These calculated values have been blurred a little, so none is exact.

The approximate HSE value of the pair binding energy (neutral pair from neutral constituents, positive if bound) for the N_O-Sr_Zr associate in m-zirconium oxide (remark: N_O–Sr_Zr(0) has rearranged away from the named sites; the host may rearrange around N_O–Sr_Zr(0); the host may rearrange around Sr_Zr(0)) is about 2.68 eV.
For the Cl_O-Hf_Zr associate in monoclinic zirconium oxide (#14), approximate HSE gives the pair binding energy (neutral pair from neutral constituents, positive if bound) as -0.26 eV.
Note that the approximate HSE pair binding energy (neutral pair from neutral constituents, positive if bound) for the N_O-V_Al associate in alpha-aluminium oxide (#167) (remark: N_O–v_Al can rearrange into a lower defect; v_Al can rearrange into a lower defect) is about 3.9 eV.
With the approximate HSE functional, the pair binding energy (neutral pair from neutral constituents, positive if bound) for O on S's site next to Ti on Mo's site in 2H-MoS2 (P63/mmc) works out to 0.6 eV.
The pair binding energy (neutral pair from neutral constituents, positive if bound) obtained with approximate HSE for the Al_Zn-Sn_Zn associate in zinc monoxide (ZnO) is about 0.1 eV.
The approximate HSE data give the pair binding energy (neutral pair from neutral constituents, positive if bound) for the Al_Si-Si_Hf associate in hafnium(IV) silicate (HfSiO₄) (#141) (remark: Al_Si–Si_Hf can rearrange into a lower defect) as 1.0 eV.
According to approximate HSE, the pair binding energy (neutral pair from neutral constituents, positive if bound) for the C_Al-Cl_O associate in alpha-aluminium oxide (remark: C_Al–Cl_O can rearrange into a lower defect) equals 4.90 eV.
System: the Ca_Ga-Hᵢ associate in gallium mononitride (GaN); functional: approximate HSE; pair binding energy (neutral pair from neutral constituents, positive if bound): about 3.82 eV.
Entry for the C_As-V_As associate in cubic boron monoarsenide (#216) (remark: C_As–v_As(0) can rearrange into a lower defect; v_As(0) can rearrange into a lower defect): approximate HSE pair binding energy (neutral pair from neutral constituents, positive if bound) = 1.59 eV.
